A fitted model's guesses for real and hypothetical materials:

Within ML-HSE06 + spin-orbit coupling, MgS0.375Se0.625/In0.75Al0.25As on GaAs(001) (remark: this method failed a lab check) is found to have a CBM of the second layer relative to the first layer of -0.66 eV.

Within ML-HSE06 + spin-orbit coupling, In0.125Al0.875As0.8125P0.1875/In0.125Al0.75Ga0.125As on GaAs(001) (remark: this method failed a lab check) is found to have a CBM of the second layer relative to the first layer of 0.11 eV.

Within ML-HSE06 + spin-orbit coupling, an In₀.₃₁₂₅Ga₀.₆₈₇₅As₀.₄₃₇₅P₀.₁₂₅Sb₀.₄₃₇₅/Al₀.₀₆₂₅Ga₀.₉₃₇₅As₀.₇₅Sb₀.₂₅ heterostructure (substrate: InP(001)) (remark: this method failed a lab check) is found to have a CBM of the second layer relative to the first layer of -0.01 eV.

an InGaP (In content 62.5%)/MgSSe (Se content 56.25%) heterostructure (substrate: AlAs(001)) was studied in ML-HSE06 + spin-orbit coupling (remark: this method failed a lab check), where its CBM of the second layer relative to the first layer equals 0.49 eV.

Within ML-HSE06 + spin-orbit coupling, a Ge/SiGe (Ge content 59.375%) heterostructure (substrate: GaAs(001)) (remark: this method failed a lab check) is found to have a CBM of the second layer relative to the first layer of -0.18 eV.

an InAlP (In content 37.5%)/Hg₀.₁₂₅Zn₀.₈₇₅S₀.₈₇₅Se₀.₁₂₅ heterostructure (substrate: In₀.₆₂₅Al₀.₃₇₅As(110)) was studied in ML-HSE06 + spin-orbit coupling (remark: this method failed a lab check), where its CBM of the second layer relative to the first layer equals -0.51 eV.

Within ML-HSE06 + spin-orbit coupling, a Zn₀.₁₈₇₅Mg₀.₈₁₂₅S₀.₁₈₇₅Se₀.₈₁₂₅/Al₀.₅₆₂₅Ga₀.₄₃₇₅As₀.₄₃₇₅Sb₀.₅₆₂₅ heterostructure (substrate: InP(001)) (remark: this method failed a lab check) is found to have a CBM of the second layer relative to the first layer of 0.26 eV.

a GaSb/AlGaSb (Al content 37.5%) heterostructure (substrate: InAs(110)) was studied in ML-HSE06 + spin-orbit coupling (remark: this method failed a lab check), where its CBM of the second layer relative to the first layer equals 0.24 eV.

an InAlP (In content 87.5%)/Al₀.₃₁₂₅Ga₀.₆₈₇₅As₀.₅Sb₀.₅ heterostructure (substrate: GaSb(001)) was studied in ML-HSE06 + spin-orbit coupling (remark: this method failed a lab check), where its CBM of the second layer relative to the first layer equals 0.17 eV.

Within ML-HSE06 + spin-orbit coupling, an In₀.₅Al₀.₅As₀.₄₃₇₅P₀.₅₆₂₅/In₀.₃₁₂₅Al₀.₆₈₇₅As₀.₅₆₂₅Sb₀.₄₃₇₅ heterostructure (substrate: InP(001)) (remark: this method failed a lab check) is found to have a CBM of the second layer relative to the first layer of 0.25 eV.

Ge/Al0.875Ga0.125As0.3125P0.6875 on GaAs(001) was studied in ML-HSE06 + spin-orbit coupling (remark: this method failed a lab check), where its CBM of the second layer relative to the first layer equals -0.25 eV.

Within ML-HSE06 + spin-orbit coupling, Zn0.5Cd0.5S/Al0.5625Ga0.4375As on GaAs(001) (remark: this method failed a lab check) is found to have a CBM of the second layer relative to the first layer of 0.70 eV.

Within ML-HSE06 + spin-orbit coupling, an InP/InAlAs (In content 68.75%) heterostructure (substrate: InAs(001)) (remark: this method failed a lab check) is found to have a CBM of the second layer relative to the first layer of -0.06 eV.

InP/GaAs0.75Sb0.25 on GaSb(001) was studied in ML-HSE06 + spin-orbit coupling (remark: this method failed a lab check), where its CBM of the second layer relative to the first layer equals -0.19 eV.

GaSb/In0.5Al0.5P on GaAs(110) was studied in ML-HSE06 + spin-orbit coupling (remark: this method failed a lab check), where its CBM of the second layer relative to the first layer equals 0.18 eV.

a SiGe (Ge content 65.625%)/SiGe (Ge content 87.5%) heterostructure (substrate: Si₀.₂₁₈₇₅Ge₀.₇₈₁₂₅(001)) was studied in ML-HSE06 + spin-orbit coupling (remark: this method failed a lab check), where its CBM of the second layer relative to the first layer equals 0.17 eV.

a GaAsSb (Sb content 43.75%)/HgZnS (Hg content 37.5%) heterostructure (substrate: Ge(001)) was studied in ML-HSE06 + spin-orbit coupling (remark: this method failed a lab check), where its CBM of the second layer relative to the first layer equals -0.62 eV.

In0.9375Ga0.0625As0.9375Sb0.0625/In0.1875Al0.8125As0.6875Sb0.3125 on In0.82Al0.18As(001) was studied in ML-HSE06 + spin-orbit coupling (remark: this method failed a lab check), where its CBM of the second layer relative to the first layer equals 1.12 eV.

an In₀.₃₇₅Ga₀.₆₂₅As₀.₁₈₇₅P₀.₈₁₂₅/AlAs heterostructure (substrate: InP(110)) was studied in ML-HSE06 + spin-orbit coupling (remark: this method failed a lab check), where its CBM of the second layer relative to the first layer equals 0.52 eV.

Si0.65625Ge0.21875Sn0.125/Ge on Si0.75Ge0.25(001) was studied in ML-HSE06 + spin-orbit coupling (remark: this method failed a lab check), where its CBM of the second layer relative to the first layer equals 0.33 eV.

an AlAsSb (Sb content 56.25%)/GaSb heterostructure (substrate: InAs(001)) was studied in ML-HSE06 + spin-orbit coupling (remark: this method failed a lab check), where its CBM of the second layer relative to the first layer equals -0.11 eV.

Within ML-HSE06 + spin-orbit coupling, an InAs/Al₀.₄₃₇₅Ga₀.₅₆₂₅As₀.₂₅Sb₀.₇₅ heterostructure (substrate: In₀.₈₁₂₅Al₀.₁₈₇₅As(001)) (remark: this method failed a lab check) is found to have a CBM of the second layer relative to the first layer of 1.15 eV.

Within ML-HSE06 + spin-orbit coupling, an InAlP (In content 56.25%)/HgMgS (Hg content 12.5%) heterostructure (substrate: GaAs(001)) (remark: this method failed a lab check) is found to have a CBM of the second layer relative to the first layer of -0.23 eV.

Within ML-HSE06 + spin-orbit coupling, In0.75Al0.25As/Si0.9375Sn0.0625 on InP(001) (remark: this method failed a lab check) is found to have a CBM of the second layer relative to the first layer of -0.22 eV.